- V2Sb(PO4)3 [C2/c]: ML-r²SCAN shear elastic modulus 55 GPa